Throughout this document, values are a machine-learned model's estimates of what the named functional would produce, not calculations or measurements. Some random noise has been added.

Checked the surrogate HSE06 defect-pair binding energy (all species neutral, positive for attraction) for substitutional Se on the F site paired with As at a site normally held by F at nearest-neighbour distance in fluorite CaF2 and got 2.5 eV.
Applied to zinc-blende ZnS containing C occupying one S site and Pt on the Zn sublattice as nearest neighbours, surrogate HSE06 gives the neutral complex binding energy as about 4.0 eV.
The short answer is that the surrogate HSE06 neutral complex binding energy for the Mo adatom immediately neighbouring an added H atom on top of the layer in monolayer WSe2 is about 0.8 eV.
For the pair binding strength (energy by which the neutral pair lies below its separate neutral constituents) of the Ti interstitial with the Ni_i defect as its nearest neighbour in ZnS, surrogate HSE06 yields 1.6 eV.
Density functional theory with surrogate HSE06 puts the neutral-pair binding energy (positive when the pair is more stable than its separate neutral parts) for a pair of adjacent defects in monolayer MoSe2 comprising a single Mo vacancy and substitutional Ti on the Mo site at about 0.90 eV.
With surrogate HSE06, the pair binding energy for monolayer MoS2 containing the Bi_S substitutional defect and the P-on-Mo substitution as nearest neighbours (remark: all defects neutral) is 1.9 eV.
For the binding energy (cost of moving the two defects far apart, all species neutral) for the S interstitial adjacent to Bi substituting for O in polar orthorhombic HfO2, the surrogate HSE06 value is about 1.5 eV.
Estimated association energy (energy released on pairing, with all species neutral) for the Zn adatom in the first coordination shell of an adsorbed O atom in monolayer WS2 (surrogate HSE06): about 1.51 eV.
Using surrogate HSE06, we find that the pairwise binding energy for Mo at an interstitial site and an interstitial Nb atom side by side in zinc-blende AlAs (remark: all defects neutral) is 1.18 eV.
Turning to As at a site normally held by C and the C monovacancy on neighbouring sites in SiC (F-43m), the surrogate HSE06 association energy (energy released on pairing, with all species neutral) amounts to 1.8 eV.
Surrogate HSE06 pair stabilization energy (energy saved by combining two neutral defects into a neutral complex) for an interstitial Ni atom paired with substitutional Si on the Ce site at nearest-neighbour distance in CeO2: 2.5 eV.
The predicted complex binding energy (sum of the two neutral formation energies minus that of the neutral pair) for the nearest-neighbour pair of Ag at an interstitial site and the Hf_Ga substitutional defect in zinc-blende GaAs, using surrogate HSE06, is 1.1 eV.
Our surrogate HSE06 estimate of the defect-pair binding energy (all species neutral, positive for attraction) for the Ta_i defect and the Na-on-Ca substitution on neighbouring sites in fluorite CaF2 is about 8.4 eV.
Based on surrogate HSE06, the binding energy for rutile GeO2 with interstitial H sitting right next to an extra Zn atom between lattice sites (remark: all defects neutral) is estimated at 0.7 eV.
When a vacancy on the N sublattice immediately neighbouring Mg occupying one B site in cubic BN (remark: all defects neutral) is treated with surrogate HSE06, the defect-pair binding energy is 5.8 eV.
For the 1NN complex of Cl occupying one O site with the W interstitial in wurtzite BeO, the neutral-state binding energy at the surrogate HSE06 level of theory is -1.2 eV.
Estimated complex binding energy (sum of the two neutral formation energies minus that of the neutral pair) for Cu at an interstitial site in the first coordination shell of interstitial H in HfSiO4 (I41/amd) (surrogate HSE06): 0.1 eV.
